Estimated by a model fitted to DFT

Calculations on Hf on Al's site next to interstitial Na in wurtzite AlN (P63mc) with surrogate HSE06 hybrid DFT yield a binding energy E<sub>b</sub> for Hf<sub>Al</sub>′ + Na<sub>i</sub><sup>•</sup> -> (Hf<sub>Al</sub>–Na<sub>i</sub>)<sup>×</sup> (positive means attraction) of 1.3 eV.
With ML-HSE06 hybrid DFT, we obtain for an interstitial H atom paired with an interstitial Cr atom in diamond cubic elemental silicon a binding energy E<sub>b</sub> for Cr<sub>i</sub><sup>•</sup> + H<sub>i</sub><sup>×</sup> -> (Cr<sub>i</sub>–H<sub>i</sub>)<sup>•</sup> (positive means attraction) of 1.21 eV.
Calculations on Be on Al's site next to Na on Al's site in θ-Al2O3 (C2/m) with ML-HSE06 hybrid DFT yield a binding energy E<sub>b</sub> for Be<sub>Al</sub><sup>•</sup> + Na<sub>Al</sub><sup>•</sup> -> (Be<sub>Al</sub>–Na<sub>Al</sub>)<sup>••</sup> (positive means attraction) of 0.75 eV.
Calculations on a native N interstitial paired with an interstitial Co atom in wurtzite gallium(III) nitride with surrogate HSE06 hybrid DFT yield a binding energy E<sub>b</sub> for Co<sub>i</sub><sup>•</sup> + N<sub>i</sub><sup>•</sup> -> (Co<sub>i</sub>–N<sub>i</sub>)<sup>••</sup> (positive means attraction) of 0.46 eV.
With ML-estimated HSE06 hybrid DFT, we obtain for Ta on Hf's site next to interstitial N in HfO2 (Pca21) a binding energy E<sub>b</sub> for n-type limit, E<sub>F</sub> = E<sub>c</sub> (positive means attraction) of -0.21 eV.
With ML-predicted HSE06 hybrid DFT, we obtain for Mg on Hf's site next to Mg on Zr's site in HfZrO4 (Pc) (an ordered alloy) a binding energy E<sub>b</sub> for Mg<sub>Hf</sub>′ + Mg<sub>Zr</sub><sup>×</sup> -> (Mg<sub>Hf</sub>–Mg<sub>Zr</sub>)′ (positive means attraction) of 1.17 eV.
With ML-HSE06 hybrid DFT, we obtain for Zn-site Zr paired with In-site Sc in monoclinic indium gallium zinc oxide (InGaZnO<sub>4</sub>) (P2/m) (ordered mixed crystal) a binding energy E<sub>b</sub> for Sc<sub>In</sub><sup>×</sup> + Zr<sub>Zn</sub><sup>••</sup> -> (Sc<sub>In</sub>–Zr<sub>Zn</sub>)<sup>••</sup> (positive means attraction) of 0.13 eV.
Calculations on an interstitial Cr atom paired with Cd-site Ba in cubic cadmium(II) telluride with estimated HSE06 hybrid DFT yield a binding energy E<sub>b</sub> for neutral pair from neutral constituents (positive means attraction) of 0.11 eV.
With ML-predicted HSE06 hybrid DFT, we obtain for an interstitial N atom paired with Zn-site Be in zinc-blende ZnS (F-43m) a binding energy E<sub>b</sub> for Be<sub>Zn</sub><sup>×</sup> + N<sub>i</sub><sup>•</sup> -> (Be<sub>Zn</sub>–N<sub>i</sub>)<sup>•</sup> (positive means attraction) of 0.72 eV.
With ML-HSE06 hybrid DFT, we obtain for an interstitial vanadium atom paired with La-site Ca in A-lanthanum(III) oxide a binding energy E<sub>b</sub> for Ca<sub>La</sub>′ + vanadium<sub>i</sub><sup>••</sup> -> (Ca<sub>La</sub>–vanadium<sub>i</sub>)<sup>•</sup> (positive means attraction) of 0.69 eV.
With ML-estimated HSE06 hybrid DFT, we obtain for an interstitial Be atom paired with Si-site Y in α-quartz silicon dioxide a binding energy E<sub>b</sub> for Y<sub>Si</sub>′ + Be<sub>i</sub><sup>×</sup> -> (Y<sub>Si</sub>–Be<sub>i</sub>)′ (positive means attraction) of 0.64 eV.
With ML-predicted HSE06 hybrid DFT, we obtain for Si-site Ti paired with C-site Au in 4H-carborundum (P6<sub>3</sub>mc) a binding energy E<sub>b</sub> for Au<sub>C</sub><sup>•</sup> + Ti<sub>Si</sub><sup>×</sup> -> (Au<sub>C</sub>–Ti<sub>Si</sub>)<sup>•</sup> (positive means attraction) of 0.96 eV.
Calculations on an interstitial Na atom paired with S-site P in 2H-molybdenum(IV) sulfide with surrogate HSE06 hybrid DFT yield a binding energy E<sub>b</sub> for p-type limit, E<sub>F</sub> = E<sub>v</sub> (positive means attraction) of 0.55 eV.
Calculations on the vacancy paired with Cl on a lattice site in cubic diamond (carbon) with surrogate HSE06 hybrid DFT yield a binding energy E<sub>b</sub> for Cl<sub>C</sub><sup>••</sup> + V<sub>C</sub>′ -> (Cl<sub>C</sub>–V<sub>C</sub>)<sup>•</sup> (positive means attraction) of 9.03 eV.
Calculations on C on Te's site next to interstitial H in ZnTe (F-43m) with surrogate HSE06 hybrid DFT yield a binding energy E<sub>b</sub> for neutral pair from neutral constituents (positive means attraction) of 3.65 eV.
Calculations on an interstitial Co atom paired with Be-site B in bromellite (beryllia) with ML-estimated HSE06 hybrid DFT yield a binding energy E<sub>b</sub> for p-type limit, E<sub>F</sub> = E<sub>v</sub> (positive means attraction) of -1.62 eV.